Surrogate-model predictions

formula; functional; remark; work of separation [J/m²]
cubic ScS(100)/cubic NaBr(100) stack; surrogate r²SCAN+rVV10; this method failed a lab check: work of separation; 0.25
orthorhombic NiSi(111)/tetragonal Nb₅Te₄(100) stack; surrogate r²SCAN+rVV10; -; 0.89
hexagonal MnAs(101̄1)/rhombohedral BaSnF₆(112̄0) stack; surrogate r²SCAN+rVV10; this method failed a lab check: work of separation; 0.6
hexagonal InN(112̄0)/tetragonal Ba₂ZrO₄(001) stack; surrogate r²SCAN+rVV10; -; 1.74
hexagonal YCu₅(0001)/rhombohedral GeSb₂Te₄(0001) stack; surrogate r²SCAN+rVV10; this method failed a lab check: work of separation; 1.45
In(101) on V-ended V2AlC(0001) (211 MAX structure); surrogate r²SCAN+rVV10; this method has passed no lab check, and failed one on pairs that react; 3.12
cubic Ge(110)/cubic CsPbF₃(110) stack; surrogate r²SCAN+rVV10; -; 0.68
P-3m1 Ti2O(10-10) on Pnma HfSi(001); surrogate r²SCAN+rVV10; -; 3.65
CuZn(110) on a C(001) (diamond type) substrate; surrogate r²SCAN+rVV10; this method failed its lab check; 2.87
cubic KMgF₃(110)/cubic RbGeI₃(100) stack; surrogate r²SCAN+rVV10; -; 0.31
Fm-3m Al(111) on R3m KNO3(11-20); surrogate r²SCAN+rVV10; this method failed a lab check: work of separation; 0.67
hexagonal Hf(101̄1)/tetragonal CuInSe₂(103) stack; surrogate r²SCAN+rVV10; this method failed a lab check: work of separation; 2.75
rhombohedral BaTiO₃(112̄0)/cubic Cu₃TaS₄(110) stack; surrogate r²SCAN+rVV10; -; 1.04
Pnma IrSi(101) on P42/mnm TaO2(100); surrogate r²SCAN+rVV10; -; 1.63
P63/mmc K3Sb(0001) on P-3m1 CaZn2P2(0001); surrogate r²SCAN+rVV10; -; 0.48
I4/mmm NbGa3(001) on Pm-3m PdCu3(100); surrogate r²SCAN+rVV10; -; 3.99